Rough figures, taken from calculations and perturbed at random.

Within the approximate HSE06 approximation, the (0/−1) acceptor level below the conduction band for the Ga-O pair (Ga$_{\mathrm{Si}}$–O$_{\mathrm{C}}$) in 4H-carborundum (No. 186) takes the value about 0.00 eV.
Turning to Ni-vacancy-assisted migration of Ni-site Re in Ni (nickel), the approximate r2SCAN vacancy formation energy amounts to about 1.5 eV.
The ΔE$_{seg}$ per defect that approximate r2SCAN assigns to a (10-15) Ru GB with S solute in interstitial void 2 is about -2.19 eV.
According to approximate r2SCAN with hybrid band edges, the electron barrier from SiGe$_3$ into Sc$_{0.7}$Mg$_{0.3}$O$_{1.35}$ for amorphous Sc0.7Mg0.3O1.35 on SiGe3 (remark: a learned potential made the glass; this method failed its lab check) equals 2.49 eV.
For GeS on MgPSe3 (remark: this method failed a lab check: barrier for holes), approximate r2SCAN+rVV10 with HSE06 band edges gives the hole barrier from MgPSe$_3$ into GeS as about -0.7 eV.
Property: electron injection barrier shift; system: B-doped a-Ti$_{0.50}$Si$_{0.50}$/Si contact sample 5 (dopant on Si site 1, layer 2, coordination: 1 Ti + 4 Si); approximate HSE06 + spin-orbit coupling value: about 0.21 eV.
This section concerns F on O's site next to Sn on Hf's site in monoclinic HfO2 (P21/c), whose binding energy (F$_{\mathrm{O}}^{+1}$ + Sn$_{\mathrm{Hf}}^{0}$ → (F$_{\mathrm{O}}$-Sn$_{\mathrm{Hf}}$)$^{+1}$, isolated defects minus complex) in approximate HSE06 is about 0.26 eV.
The approximate HSE06 result for the binding energy (neutral pair from neutral constituents, isolated defects minus complex) of the F-H pair (F$_{\mathrm{O}}$–H$_{\mathrm{i}}$) in monoclinic HfZrO$_4$ (hafnium zirconate) (No. 7, an ordered alloy) is about 3.37 eV.
The entry for Ta-vacancy-assisted migration of Ta-site vanadium in bcc elemental tantalum (No. 229) records the approximate r2SCAN solute–vacancy pair binding energy (negative = repulsive) as about 0.09 eV.
